Estimates from a network trained on simulations for materials that may not exist (not simulated directly).

formula; space group; system; functional; remark; E_vac − E_VBM [eV]
SrWO4; I41/a; (001) surface, from the bulk band edges; ML-r2SCAN; -; 7.64
AgTbSe₂(101̄0) surface; P6₁; from the bulk band edges; ML-r2SCAN; 4f levels left out; 5.60
Ta₂VF₁₂(001) surface; P1̄; from the bulk band edges; ML-HSE06; -; 6.62
CsKAuF₆(201̄) surface; Cm; from the bulk band edges; ML-r2SCAN+U; -; 7.06